Estimated by a model fitted to DFT

hexagonal GaN, Nb on Ga's site next to Zr on Ga's site
functional: ML-HSE06
complex binding energy, Nb_Ga(+2) + Zr_Ga(+1) → Nb_Ga–Zr_Ga(+3): -0.76 eV